# Surrogate-model predictions for known or invented materials

We ran ML-r2SCAN+rVV10 on a (0001) slab of Ga₂GeF₂ in P-3m1 and found that its ionisation energy is 5.32 eV.
When ZrGe/ZnO(0001) is calculated with ML-r²SCAN, the interfacial energy is -2.84 J/m^2.
When the Bi(01-12)/single-layer HfS₂ contact is calculated with ML-r2SCAN+rVV10 with HSE06 band edges (remark: this method failed a lab check), the n-type Schottky barrier height is 0.26 eV.
When BaLa9Cr5Ti5O30 in P1 is calculated with ML-r2SCAN+U, the estimated band-gap energy is 0.76 eV.